Surrogate-model predictions

estimated HSE06 gives a complex of a barium atom occupying a magnesium site and substitutional lanthanum on the magnesium sublattice in periclase (MgO) an association energy for Ba_Mg(0) + La_Mg(+1) + 2 e⁻ → Ba_Mg–La_Mg(-1) of 0.19 eV.